Values estimated by a neural network for known or invented materials (not calculations):

compound, symmetry, case, method, ionization potential [eV]
Zn5Cd15Te3SeS16, P1, "(001) surface, from the bulk band edges", ML-HSE06, 6.1